The numbers that follow are not calculations or measurements: all are machine-learned estimates of what the specified method would give. Some random noise has been added.

The neutral-pair binding energy for the 1NN complex of a single Cl atom replacing S with the F_S substitutional defect in ZnS (F-43m), according to ML-predicted HSE06, is 0.7 eV.
The table lists the ML-predicted HSE06 pair binding strength (energy by which the neutral pair lies below its separate neutral constituents) for Ti occupying one Si site in the first coordination shell of an interstitial Ni atom in 4H-SiC as about 1.5 eV.
The ML-predicted HSE06 complex binding energy (sum of the two neutral formation energies minus that of the neutral pair) for one Si atom in place of a host Te atom in the first coordination shell of the Fe_i defect in CdTe (F-43m) is about 2.3 eV.
According to ML-predicted HSE06, the neutral-state binding energy for an empty O lattice site directly beside the Sn_Al substitutional defect in rhombohedral LaAlO3 equals about 1.5 eV.
